compound & symmetry & system & functional & remark & result \\
\hline
CoAg$_{3}$Ga$_{8}$ & Pm$\bar{3}$m, #221 & Co–Ag antisite pair, charge: 0 & ML-r²SCAN & - & total energy change on exchanging the positions of two nearby atoms 0.12 eV \\
a-W$_{82}$B$_{10}$Co$_{8}$ & - & - & ML-r²SCAN & a learned potential made the glass & density 16.65 g cm⁻³ \\